ML-r²SCAN+rVV10 predicts that melt-quenched amorphous Ga₀.₅₇Se₀.₄₃ (remark: a learned potential made the glass) has an elastic modulus (E) of 55 GPa.
ML-r²SCAN predicts that rhenium in copper at 550 K has a grain-boundary segregation free energy ΔG_seg of -0.3 eV.
ML-r²SCAN predicts that the (100) face of tetragonal strontia (SrO) (I4/m) has an IP of 3.5 eV.
ML-r²SCAN gives the (031) orthorhombic AlHfN₂ surface (Amm2) a vacuum work function of 3.3 eV.
ML-r²SCAN gives the (101) face of monoclinic lead metaborate (PbB₂O₄) (P2₁/c) a surface energy γ of 0.5 J/m2.
ML-r²SCAN on a learned potential's paths predicts that nitrogen vacancy diffusion in trigonal Mg₂N (P-31m) (path: the easiest) has a diffusion barrier of 2.3 eV.
ML-r²SCAN+rVV10 predicts that the Bi(0001)/BaSO₄(001) interface (remark: this method failed a lab check) has an interface separation energy of 0.2 J/m2.
ML-r²SCAN+U gives monoclinic Nd₂Mn₂O₇ (P2₁) a bulk modulus B0 of 176 GPa.
ML-HSE06 predicts that CsPrF4 (Pbcm) (remark: 4f levels left out) has an estimated energy gap of 8.8 eV.
ML-r²SCAN gives PtGe₂ in contact with CdTe(001) an interface energy E_int of 0.7 J/m2.
ML-r²SCAN predicts that tetragonal Zr₆CoGe₅ (P4/mmm) has a room-temperature resistivity of 73 μΩ cm.
ML-r²SCAN with HSE06 band edges gives a nitrogen-for-oxygen substitution in orthorhombic strontium orthostannate (Sr₂SnO₄) (Cmce) (under the most favorable growth conditions for the defect) (remark: further charges may be stable) a defect formation energy E^f for a mid-gap Fermi level of 2.6 eV.
ML-r²SCAN+U predicts that MgFeIrO6 (P-31c) (remark: without LO-TO splitting) has a highest phonon wavenumber at q = 0 (without LO–TO splitting) of 705 cm^-1.
ML-r²SCAN gives monoclinic KH₄C₂PO₆ (P2₁) a static relative permittivity of 4.8.
ML-r²SCAN with HSE06 band edges gives Rh3Se8 on diamond(001) (remark: this method failed a lab check) an n-type Schottky barrier height of 4.0 eV.
ML-r²SCAN gives the dilute limit of Au doping in hexagonal titanium (Ti) (P6₃/mmc) an E_sol relative to the pure solute element of -0.9 eV.
an ML model of a dielectric-dependent hybrid+SOC gives an YAlₓIn₁₋ₓO₃ (x = 0.25)/K₀.₅Ag₀.₅Ta₀.₇₅Sb₀.₂₅O₃ heterostructure on a (001) CaTiO₃ substrate (remark: this method failed a lab check) an electron barrier from YAl₀.₂₅In₀.₇₅O₃ into K₀.₅Ag₀.₅Ta₀.₇₅Sb₀.₂₅O₃ of -1.7 eV.
an ML model of a dielectric-dependent hybrid+SOC predicts that a BaZrO₃/AgTaO₃ heterostructure on a (001) LaAl₀.₇₅Ga₀.₂₅O₃ substrate (remark: this method failed a lab check) has a hole barrier from BaZrO₃ into AgTaO₃ of -0.9 eV.
ML-HSE06+SOC predicts that an Al₀.₈₇₅Ga₀.₁₂₅As₀.₉₃₇₅Sb₀.₀₆₂₅/AlAs heterostructure on a (001) GaAs substrate (remark: this method failed a lab check) has an electron barrier from Al₀.₈₇₅Ga₀.₁₂₅As₀.₉₃₇₅Sb₀.₀₆₂₅ into AlAs of -0.1 eV.
ML-r²SCAN+rVV10 gives the (10-2) monoclinic C₁₁H₁₁N₃O₃ surface (P2₁) a surface energy γ of 0.1 J/m2.
ML-r²SCAN+rVV10 gives V(110) on B-ended VB2(0001) (aluminium diboride structure) (remark: this method failed a lab check) an interface separation energy of 6.3 J/m2.
ML-r²SCAN+rVV10 gives Fm-3m Ar(100) on Fm-3m GeTe(111) (remark: this method failed a lab check) a work of separation per unit area of 0.1 J/m2.
ML-r²SCAN gives RbBa2PaO5 (P21) a formation energy per atom of -3.1 eV atom⁻¹.
ML-r²SCAN gives rhombohedral Mg₄Pd₂PtAu (R-3m) a bulk modulus B0 of 108 GPa.
ML-r²SCAN+rVV10 gives the (100) tetragonal PbBiSe₂F surface (P4/nmm) a surface energy γ of 0.4 J/m2.
ML-r²SCAN predicts that the (001) monoclinic Hf₅TaIn₂B₃C₂ surface (C2) has a vacuum work function of 4.1 eV.
an ML model of the study of a defect (r²SCAN, against HSE06's band edges) gives Ir on Hf's site in ZnAl2HfN4 (Pc) (remark: further charges may be stable) a defect formation energy at mid-gap under the most favorable growth conditions of 4.6 eV.
ML-r²SCAN+rVV10 predicts that the (010) monoclinic TlCd₂Cl₅ surface (P2₁/m) has a surface energy γ of 0.3 J/m2.
ML-r²SCAN predicts that the (001) tetragonal Mg₅Cu₄Au surface (P4/mmm) has a surface energy γ of 1.1 J/m2.
an ML model of a dielectric-dependent hybrid+SOC gives a KₓAg₁₋ₓTaO₃ (x = 0.5)/NaTaO₃ heterostructure on a (001) Ba₀.₅Sr₀.₅Zr₀.₂₅Ge₀.₇₅O₃ substrate (remark: this method failed a lab check) a hole barrier from K₀.₅Ag₀.₅TaO₃ into NaTaO₃ of 0.5 eV.
ML-r²SCAN+rVV10 predicts that the Zn(0001)/TiO2-terminated BaTiO₃(001) interface (remark: this method failed a lab check) has an interface separation energy of 0.8 J/m2.
ML-r²SCAN predicts that the (110) orthorhombic Ta₂V₃Ge surface (Cmcm) has a vacuum work function of 4.1 eV.